Machine-learning estimates, not calculations

ML-r2SCAN gives Ga interstitial in charge state 0 in C (diamond-cubic) a long-range migration barrier of 2.95 eV.

ML-estimated r2SCAN gives H migration by the interstitial mechanism in InP [F-43m] (zinc-blende, charge -1) a long-range migration barrier of 1.1 eV.

ML-r2SCAN predicts that Y_int in charge state +1 in ZrO2 (monoclinic) has a kinetic barrier to long-range diffusion of 2.26 eV.

ML-predicted HSE06 gives the Ta_Si-V_Si pair in the 0 charge state in silicon a hopping barrier for long-range diffusion of 2.28 eV.

surrogate DFT-r2SCAN gives interstitial vanadium diffusion in polar orthorhombic HfO2 [#29] (charge state +1) a migration barrier of 2.38 eV.

ML-estimated r2SCAN predicts that In in interstitial configuration in charge state +3 in SiC (3C) has a diffusion barrier of 3.29 eV.

surrogate r2SCAN predicts that the 0 state of diffusing Pt interstitials in In2O3 (bixbyite) has a migration energy of 1.37 eV.

ML-HSE06 gives Nb_int(+3) in La2O3 [P-3m1] (hexagonal) a kinetic barrier to long-range diffusion of 1.88 eV.